Estimated by a model fitted to DFT

ML-estimated r2SCAN+rVV10 predicts that orthorhombic CaTi₂O₄(021)/cubic GaAs(110) (remark: this method failed a lab check: work of separation) has a work of separation of 1.89 J/m2.
ML-estimated r2SCAN+rVV10 gives wurtz-stannite AgCd₂GaS₄(110)/trigonal HfS₂(0001) a work of separation of 0.23 J/m2.
ML-estimated r2SCAN+rVV10 predicts that D0a TaNi₃(010)/tetragonal NbTe₄(111) has a work of separation of 3.06 J/m2.
ML-estimated r2SCAN+rVV10 predicts that α-V₂C(110)/cubic LaZn(100) has a work of separation of 3.47 J/m2.
ML-estimated r2SCAN+rVV10 predicts that fluorite-type HgF₂(111)/hexagonal MoTe₂(0001) has a work of separation of 0.54 J/m2.
ML-estimated r2SCAN+rVV10 gives SiC(111)A (F-43m)/rhombohedral KPrO₂(0001) a work of separation of 0.66 J/m2.
ML-estimated r2SCAN+rVV10 predicts that bcc Li(100)/monoclinic Nb₂Se(001) has a work of separation of 1.23 J/m2.
ML-estimated r2SCAN+rVV10 predicts that Fd-3m LaRh2(100) on R-3m Bi2Te3(0001) (remark: this method failed a lab check: work of separation) has a work of separation of 2.13 J/m2.
ML-estimated r2SCAN+rVV10 predicts that hexagonal TaS₂(0001)/tetragonal TiH₂(101) has a work of separation of 1.44 J/m2.
ML-estimated r2SCAN+rVV10 predicts that hexagonal YGa₂(11-20)/tetragonal LaOF(100) (remark: this method failed a lab check: work of separation) has a work of separation of 1.02 J/m2.
ML-estimated r2SCAN+rVV10 predicts that Pm-3m YAg(110) on I-42d CdSnAs2(110) (remark: this method failed a lab check: work of separation) has a work of separation of 1.99 J/m2.
ML-estimated r2SCAN+rVV10 predicts that orthorhombic Sb₂Se₃(101)/tetragonal PbClF(001) has a work of separation of 0.22 J/m2.